Surrogate-model predictions

- β-Si3N4, complex of magnesium replacing a silicon atom and substitutional sodium on the silicon sublattice: ML-HSE06 (remark: shallow levels aren't counted) transition level above valence band (-2/-3) 2.3 eV
- rock-salt MgO, 1NN complex of one Zr atom in place of a host Mg atom with one Ag atom in place of a host Mg atom: surrogate HSE06 (remark: shallow levels aren't counted) (0/-1) level measured from the valence band maximum 5.93 eV
- baddeleyite-type HfO2, Fe substituting for Hf paired with substitutional C on the O site at nearest-neighbour distance: ML-estimated HSE06 (remark: shallow levels aren't counted) location of ε(+4/+2) above the valence band edge 2.23 eV
- c-Si, interstitial Co beside a C_i interstitial: estimated HSE06 (remark: shallow levels aren't counted) energy of the +1/0 transition above the valence band top 0.53 eV
- beta-Ga2O3 (C2/m), Mo_Ga-S_O complex: ML-HSE06 (remark: shallow levels aren't counted) ε(+3/+2) − E_V 1.38 eV
- zinc-blende SiGe, Cr_Si-Ni_i pair, an ordered alloy: estimated HSE06 (remark: shallow levels aren't counted) thermodynamic charge transition level (0/-1) from the valence band 0.82 eV
- wurtzite ZnO (P63mc), first-neighbour pair formed by one Cu atom in an interstitial position and Ba occupying one Zn site: estimated HSE06 (remark: shallow levels aren't counted) energy of the +2/+1 transition above the valence band top 0.87 eV
- θ-Al2O3, F_O-Y_Al complex: ML-estimated HSE06 (remark: shallow levels aren't counted) ε(+1/-1) above the valence band maximum 5.66 eV
- molybdenite (MoS2) (P63/mmc), substitutional Cl on the S site adjacent to F substituting for S: estimated HSE06 (remark: shallow levels aren't counted) transition level above valence band (0/-1) 1.39 eV
- hexagonal La2O3, Mn on La's site next to Ti on La's site: estimated HSE06 (remark: shallow levels aren't counted) position of the -1/-2 level above the VBM 4.05 eV
- 4H-SiC (P63mc), B on the Si sublattice with substitutional Mg on the Si site as its nearest neighbour: ML-HSE06 (remark: shallow levels aren't counted) thermodynamic 0/-1 level above the valence band 0.7 eV
- bixbyite In2O3 (Ia-3), Na interstitial beside a N atom occupying an O site: ML-HSE06 (remark: shallow levels aren't counted) +2/+1 level, VBM-referenced 1.3 eV
- cubic diamond (C), hafnium on the carbon site paired with oxygen substituting for carbon: ML-predicted HSE06 (remark: shallow levels aren't counted) (-1/-2) level measured from the valence band maximum 4.53 eV
- low quartz (SiO2), N on O's site next to interstitial Cu: surrogate HSE06 (remark: shallow levels aren't counted) ε(+1/0) above the valence band maximum 3.06 eV
- wurtzite GaN (P63mc), sulfur atom occupying a nitrogen site next to an extra, interstitial cobalt atom: ML-HSE06 (remark: shallow levels aren't counted) transition level above valence band (+2/0) 3.18 eV
- quartz-type GeO2, La substituting for Ge paired with interstitial Cl: surrogate HSE06 (remark: shallow levels aren't counted) +2/+1 thermodynamic level (from VBM) 0.73 eV
- zinc-blende GaAs, interstitial Cl atom paired with substitutional Si on the As site at nearest-neighbour distance: estimated HSE06 (remark: shallow levels aren't counted) transition level for 0/-2 relative to the VBM 1.17 eV
- zinc-blende InP (F-43m), complex of Re in place of one In atom and a vacant In site: surrogate HSE06 (remark: shallow levels aren't counted) 0/-1 thermodynamic level (from VBM) 0.48 eV
- 2H-AlN, Ag-on-Al substitution directly beside interstitial Mn: ML-estimated HSE06 (remark: shallow levels aren't counted) ε(-1/-2) above the valence band maximum 4.6 eV
- anatase (TiO2), Be on Ti's site next to Hf on Ti's site: ML-estimated HSE06 (remark: shallow levels aren't counted) transition level above valence band (+1/0) 0.8 eV
- zinc-blende ZnTe, Be replacing a Zn atom paired with W on the Zn site: ML-predicted HSE06 (remark: shallow levels aren't counted) +2/+1 charge-state transition energy above the VBM 0.53 eV
- CaF2 (Fm-3m), nearest-neighbor pair of P on the Ca site and Al on the Ca site: ML-estimated HSE06 (remark: shallow levels aren't counted) transition level above valence band (+2/0) 5.98 eV
- HfZrO4 (Pc), vacant Hf site paired with a vacant Zr site at nearest-neighbour distance, an ordered alloy: ML-predicted HSE06 (remark: shallow levels aren't counted) energy of the -3/-4 transition above the valence band top 2.13 eV
- bixbyite Y2O3, Na-on-Y substitution adjacent to one H atom in an interstitial position: ML-estimated HSE06 (remark: shallow levels aren't counted) (+1/0) level measured from the valence band maximum 0.72 eV
- cubic Sc2O3 (Ia-3), Ge-on-Sc substitution with Zr at a site normally held by Sc as its nearest neighbour: ML-predicted HSE06 (remark: shallow levels aren't counted) transition level above valence band (0/-2) 5.12 eV
- h-BN (P63/mmc), nearest-neighbor pair of a Li_i interstitial and an O_N substitution: ML-predicted HSE06 (remark: shallow levels aren't counted) E(+1/0) − E_VBM 3.16 eV
- tetragonal SnO, Y_Sn-Cr_i complex: surrogate HSE06 (remark: shallow levels aren't counted) transition level above valence band (+2/+1) 0.3 eV
- InGaZnO4 (P2/m), complex of Sr on the Ga sublattice and substitutional Si on the O site at nearest-neighbour separation, an ordered alloy: estimated HSE06 (remark: shallow levels aren't counted) ε(0/-1) − E_V 2.62 eV